Properties predicted by machine learning (not first-principles results)

Calculations on CsNaCaBr6 in P312 with ML-r2SCAN+rVV10 yield a conduction-band effective mass of 8.0 m₀. Calculations on Gd on V's site in Cs3GdV2O8 in P-3m1 (in the growth that favours it most) with ML-r2SCAN with HSE06 band edges (remark: further charges may be stable) yield a formation energy (E_F = E_g/2) of 2.99 eV. With ML-r2SCAN+rVV10, we obtain for P63/mmc Ti2InN(10-10) on Pbcn W2C(101) (remark: this method failed a lab check) a work of interfacial separation of 3.04 J/m2. Calculations on amorphous Si69B19Y12 oxide with ML-r2SCAN with HSE06's shift (remark: a learned potential made the glass; this method failed a lab check) yield an estimated Tauc gap of 6.85 eV. Calculations on LiAlTa2O7 in C2 with ML-r²SCAN yield an ε_∞ of 4.06. With ML-r2SCAN+U+rVV10, we obtain for LiPb₂Mg₁₂Ni₄AlO₂₀ in C2/m an E_f of -2.46 eV/atom. With ML-r²SCAN, we obtain for SrPd₂AsSb in I4/mmm an unscreened plasma frequency of 4.15 eV. With ML-r²SCAN, we obtain for K₂ZnNb₄O₁₂ in P3m1 a static dielectric constant ε_0 of 60.3. Calculations on Tl₂CuAuO₂ in Pnnm with ML-r2SCAN+U (remark: without LO-TO splitting) yield a maximum zone-center phonon frequency (no LO-TO splitting) of 644 cm^-1. Calculations on antiferroelectric lead zirconate (100) deposited on tetragonal tristrontium silicate (101) with ML-r2SCAN+rVV10 with HSE06 band edges yield a valence band lineup (PbZrO₃ measured from Sr₃SiO₅) of 0.90 eV. Calculations on Rb₂LiScF₆ in Fm3̄m (T = 300 K) with ML-r²SCAN yield a lattice thermal conductivity without isotope scattering of 1.83 W m-1 K-1. With ML-r²SCAN, we obtain for ThRhIn in P6̄2m a ρ(300 K) of 52 μΩ cm. Calculations on Ir2Si on β-Ga2O3(100) with ML-r2SCAN with HSE06 band edges (remark: this method failed a lab check) yield a Schottky barrier Φ_n of 0.54 eV. With ML-r2SCAN+U, we obtain for the neutral point defect V_O in Pb₂HfO₄ in I4/mmm (under oxygen-rich conditions) a ΔE_f of 4.76 eV. With ML-r2SCAN+rVV10, we obtain for the vanadium disulfide–1L tungsten disulfide interface a rigid work of separation of 0.32 J/m2. Calculations on the indium arsenide–Al₀.₁₈₇₅In₀.₈₁₂₅As heterointerface on In₀.₉₃₇₅Ga₀.₀₆₂₅P(001) with ML-HSE06 + spin-orbit coupling (remark: this method failed a lab check) yield a conduction band lineup (In₀.₈₁₂₅Al₀.₁₈₇₅As measured from InAs) of 0.28 eV. With ML-r2SCAN+rVV10 with HSE06 band edges, we obtain for Fm-3m CaS(100) on P63/mmc InGaO3(11-20) a valence band lineup (CaS measured from InGaO₃) of 1.42 eV. With ML-r2SCAN+rVV10, we obtain for Cs₃Al₂P₃ in P2₁/m an effective mass of holes of 1.79 m₀. Calculations on amorphous Cu83Hf17 oxynitride with 6% N with ML-r2SCAN+rVV10 (remark: a learned potential made the glass) yield a Young's modulus of elasticity of 86 GPa. Calculations on the point defect Sn_In in In₆WO₁₂ in R3̄ with ML-HSE06 (remark: further charges may be stable) yield a (+/0) CTL above the VBM of 3.62 eV. Calculations on the (110) surface of Ga2GeSe in I-42d with an ML model of the study of adsorption in HSE06 (starting from r2SCAN's structures) yield a CO adsorption energy (HSE06) of -0.27 eV. Calculations on Rb₂MoOBr₅ in I4mm with ML-r2SCAN+U yield a shear modulus μ of 7.3 GPa. With ML-TASK, we obtain for AlBPAs in R3m an estimated band gap E_g of 1.13 eV. Calculations on glassy (GeO₂)₀.₈₅₁(Ta₂O₅)₀.₁₄₉ with ML-r2SCAN+rVV10 (remark: a learned potential made the glass) yield an energy of formation of -2.10 eV/atom.